crystal	functional	remark	ΔVt [V]
amorphous SiO2/HfO2 with an oxide layer of 50% Gd and 50% Zr	ML-DFT (r2SCAN)	a learned potential made the glass; this method failed a lab check; the HfO2 is largely crystalline	-0.257